Surrogate-model predictions

cubic ScPtSb (100) on a tetragonal Bi2OS2 (001) substrate; ML-r²SCAN+rVV10; ideal work of separation 0.87 J m⁻²
Pnma SrZrO3(001) on F-43m BeS(110); ML-r²SCAN+rVV10; ideal work of separation 1.78 J m⁻²
P63/mcm Ti5Si3(10-10) on Fm-3m PbF2(110); ML-r²SCAN+rVV10 (remark: this method failed a lab check: work of separation); ideal work of separation 2.19 J m⁻²
tetragonal TlInSe2 (100) on a tetragonal Sr4P2O (110) substrate; ML-r²SCAN+rVV10; ideal work of separation 0.46 J m⁻²
cubic NdSe (100) on an orthorhombic BaZnOS (010) substrate; ML-r²SCAN+rVV10 (remark: this method failed a lab check: work of separation); ideal work of separation 0.71 J m⁻²
orthorhombic perovskite KNbO3 (010) on a tetragonal Ba2ZrO4 (001) substrate; ML-r²SCAN+rVV10; ideal work of separation 0.58 J m⁻²
B2 NdZn (100) on a B2 PrHg (100) substrate; ML-r²SCAN+rVV10; ideal work of separation 2.87 J m⁻²
CsCl-type YAg (111) on a rhombohedral NiCl2 (0001) substrate; ML-r²SCAN+rVV10 (remark: this method failed a lab check: work of separation); ideal work of separation 0.49 J m⁻²